Approximate values: calculated results with some random noise added.

Going by approximate r2SCAN+rVV10 with HSE06 band edges, the barrier height Φ$_{Bn}$ for ML h-BN supported on Ta$_2$Se should be 2.77 eV.
With exchange and correlation described by approximate HSE06 + SOC, the electron barrier from In$_{0.0625}$Al$_{0.9375}$N into Al$_{0.875}$Ga$_{0.125}$N for the InAlN (In fraction 0.0625)/AlGaN (Al fraction 0.875) heterojunction, strained to AlN (0001) is about 0.0 eV.
Using approximate r2SCAN+rVV10 with HSE06 band edges, we find that the hole barrier from InSb into BaAl$_2$O$_4$ for F-43m InSb(111)A on P6322 BaAl2O4(0001) is 4.37 eV.
The short answer is that the approximate DFT-HSE06 E$_{bind}$ (isolated defects minus complex) for neutral pair from neutral constituents for substitutional nitrogen paired with substitutional nitrogen in diamond cubic Si is 2.77 eV.
Within approximate r2SCAN+rVV10 with HSE06 band edges, the hole barrier from ZrSe$_2$ into Mo$_{0.25}$W$_{0.75}$Se$_2$ for the 2D heterostructure Mo$_{0.25}$W$_{0.75}$Se$_2$/ZrSe$_2$ (remark: this method failed a lab check: barrier for holes) comes to -0.83 eV.
Entry for V$_{\mathrm{Ni}}$-mediated Mo$_{\mathrm{Ni}}$ diffusion in fcc Ni (Fm$\bar{3}$m, #225): approximate DFT-r2SCAN Q (diffusion) = about 2.26 eV.
If you need the E$_{seg}$ (bulk → site) for an amorphous Ti$_{0.62}$(Si,Ge)0.38 contact to Si$_{0.5}$Ge$_{0.5}$ with Sb substituting for Si in the film (site 1 of sample 3, neighbours: 4 Ti, 3 Ge), approximate r2SCAN (VASP, unrelaxed) gives about -0.93 eV.
Within the approximate r2SCAN+rVV10 approximation, the W$_{sep}$ for Pt3Sn(111) on LiTaO3(11−20) (lithium niobate structure) (remark: this method failed a lab check: a work of adhesion's change between two substrates) takes the value 1.6 J m-2.
For a system consisting of a substitutional phosphorus impurity at the nitrogen site paired with a substitutional tin impurity at the gallium site in wurtzite GaN (P6$_3$mc, #186), the approximate DFT-HSE06 E$_{bind}$ (isolated defects minus complex) for neutral pair from neutral constituents is about -0.5 eV.
System: C migration by the interstitial mechanism in SnO (P4/nmm, tetragonal, charge -2) (remark: In r2SCAN a form with the displaced host atom further from the guest, or the host further rearranged, lies up to 0.8 eV below the lowest compact form); functional: approximate DFT-HSE06; (0 0 1) in-plane migration barrier: about 2.0 eV.
The approximate DFT-r2SCAN data give the solute segregation energy at the strongest trapping site for Sr dissolved in Mo at 800 K as -2.56 eV.
With exchange and correlation described by approximate DFT-r2SCAN, the (0 0 1) in-plane migration barrier for V$_{\mathrm{O}}$-mediated Cl$_{\mathrm{O}}$ diffusion in tetragonal SnO (P4/nmm, #129, q=+3) (remark: The lowest form's or the saddle's largest moves, in the smaller cell and then in HSE06, add up to over 0.8 Å, so HSE06's value is less sure) is about 0.6 eV.
Next is the interface between V$_3$Rh and c-BN(110) (remark: this method failed its lab check), where approximate r2SCAN with HSE06 band edges puts the barrier height Φ$_{Bn}$ at 3.25 eV.
Applied to Ga_Ge or Ga_Si at the Si$_{0.5}$Ge$_{0.5}$/Si(110) interface (areal density 1.19 × 10¹⁴ cm⁻²) (remark: the alloy is an ordered stand-in), approximate DFT-HSE06 gives the segregation energy from bulk Si as -0.25 eV.
Going by approximate DFT-r2SCAN, the upper bound on the 3D migration barrier for diffusion of interstitial argon in rhombohedral YOF (R$\bar{3}$m, #166, q=0) should be 2.3 eV.
The approximate DFT-HSE06 data give the (0/3−) thermodynamic transition level below the conduction band edge for a substitutional zinc impurity at the gallium site paired with a missing gallium atom in monoclinic Ga$_2$O$_3$ (remark: Zn_Ga–v_Ga(-3) may not be converged; Zn_Ga–v_Ga can rearrange into a lower defect) as 2.4 eV.
The approximate DFT-r2SCAN prediction for the grain boundary segregation free energy of As dissolved in Mo at 700 K is about -1.07 eV.
